compound & space group & system & functional & remark & result \\
\hline
Ag (001) in contact with CaWO$_{4}$ (001) (scheelite type) & - & - & ML-r2SCAN+rVV10 with HSE06 band edges & - & electron barrier 0.98 eV \\
Ba$_{2}$GeTe$_{2}$Se$_{2}$ & P2$_{1}$/m, No. 11 & substitutional B on the Ge site & ML-r2SCAN+rVV10 with HSE06 band edges & further charges may be stable & transition level above valence band (0/-1) 0.30 eV \\
BaCeAgTe2Se & Cmcm & - & ML-r2SCAN+rVV10 & - & hole mass 8.4 m_e \\
a-Ge$_{0.7}$S$_{0.17}$As$_{0.13}$ & - & - & ML-r2SCAN with HSE06's shift & a learned potential made the glass; this method failed a lab check & estimated Tauc gap 0.44 eV \\
Hg$_{3}$SiS$_{2}$F$_{6}$ & P$\bar{3}$m1, No. 164 & - & an ML model of an optimally tuned hybrid with spin-orbit coupling & - & estimated band gap 5.47 eV \\
Ba2ZnO3 & C2/c & (11-1) surface & ML-r2SCAN & - & surface energy 0.73 J/m2 \\
ScGaO$_{3}$ (0001) & P6$_{3}$/mmc, No. 194 & - & ML-r2SCAN & - & ionization energy 6.89 eV \\
InGaAs (In content 50%)/AlGaAs (Al content 37.5%) heterojunction on a (110) GaAs substrate & - & - & ML-HSE06 + spin-orbit coupling & this method failed a lab check & hole barrier from the first layer into the second 0.44 eV \\
crystalline HfTaC$_{2}$ on amorphous HfO$_{2}$, interfacial oxygen 4.5 nm⁻² & - & - & ML-r2SCAN & a learned potential made the glass & unrelaxed work of separation 3.42 J/m² \\
La$_{2}$Pt$_{3}$Al$_{4}$Sn & P$\bar{4}$m2, No. 115 & - & ML-r2SCAN & - & bulk modulus 112 GPa \\
Y$_{4}$SnTe$_{3}$ & I4/mmm, No. 139 & - & ML-r2SCAN+rVV10 & - & energy of formation -1.48 eV/atom \\
CsF$_{2}$ & C2/m, No. 12 & - & ML-HSE06 & - & estimated band gap 4.34 eV \\
Ti$_{5}$Nb$_{5}$P$_{6}$ & Amm2, No. 38 & - & ML-r2SCAN & - & plasma frequency 2.30 eV \\
Mg$_{3}$Tc on amorphous Al$_{2}$O$_{3}$ & - & - & ML-r2SCAN & a learned potential made the glass; this method failed a lab check & effective work function 3.36 eV \\
Mn$_{5}$FeBi$_{6}$ & R$\bar{3}$, No. 148 & - & ML-r2SCAN & - & estimated band gap 0.00 eV \\
bilayer Nb2PdS6 & - & - & ML-r2SCAN+rVV10 & this method failed a lab check & work of separation 0.350 J/m² \\